Mn$_{16}$Ni$_{47}$N [I4/mmm, #139] by ML-r2SCAN meta-GGA → heat of formation -0.18 eV/atom
Ba$_2$SnTe$_3$ [P$\bar{3}$m1, #164] by ML-HSE06 hybrid DFT → high-frequency relative permittivity 8.1